ML-r²SCAN predicts that amorphous silicon lanthanum phosphorus oxide (Si0.58La0.3P0.12O1.91) (remark: a learned potential made the glass) has a static dielectric constant of 9.1.
ML-r²SCAN+rVV10 predicts that the (10-13) surface of Ti8Sn4ON3 (space group P63/mmc) has a work function of 3.90 eV.
ML-r²SCAN+rVV10 predicts that cubic Li2BeGe (space group No. 216) has a shear modulus of 64 GPa.
ML-r²SCAN gives Hf2Si/BeTe(001) an interface energy of 0.92 J/m².
ML-r²SCAN with HSE06 band edges gives a vacant vanadium site (Va_V) in orthorhombic InVO3 (space group No. 54) (at the chemical potential limit most favorable to the defect) (remark: further charges may be stable) a formation energy with Fermi level in mid gap of 2.53 eV.
ML-r²SCAN gives Zr and V on each other's sites in tetragonal ZrVSi (space group No. 129) (charge: 0) an energy to exchange two nearby atoms of 2.17 eV.
ML-r²SCAN+rVV10 predicts that amorphous hafnium phosphorus aluminum oxide (Hf0.42P0.3Al0.28O2.01) (remark: a learned potential made the glass) has a Young's modulus of 100 GPa.
ML-r²SCAN gives tetragonal Ti5Co2Mg (space group No. 123) a bulk modulus of 109 GPa.
ML-r²SCAN gives a (110)-oriented tetragonal La5IrO4 surface (space group No. 87) a work function of 2.25 eV.
ML-r²SCAN predicts that a dilute La solute in cubic Ge (space group No. 229) has a heat of solution from its element of -0.19 eV.
ML-r²SCAN gives a-Al2O3 with a LaPb metal gate (remark: a learned potential made the glass) a unrelaxed work of separation of 2.09 J/m².
ML-GGA-PBEsol gives the (11-20) surface of YHfZn17 (space group R3m) a work function of 4.32 eV.
ML-DD-RSH-CAM predicts that interstitial O in Y2CoO4 (space group I4/mmm) (remark: further charges may be stable) has a transition level above valence band (+1/0) of 0.99 eV.
ML-r²SCAN gives a neutral Co vacancy in Ti3CoSi2C (space group Cmmm) (Co-rich) a formation energy of 1.79 eV.
ML-r²SCAN+rVV10 predicts that triclinic AlPbO4 (space group No. 2) has a predicted band gap of 0.93 eV.
ML-r²SCAN+rVV10 predicts that triclinic C6H9N5Pd (space group No. 2) has a predicted band gap of 2.90 eV.